Machine-learning estimates for possibly hypothetical materials (not calculations)

| Formula | Theory | Remark | Formation energy [eV/atom] |
|---|---|---|---|
| non-crystalline Te-Si-Sb-As (13 at.% Si, 7 at.% Sb and 4 at.% As, balance Te) | ML-r²SCAN+D3 | a learned potential made the glass | 0.06 |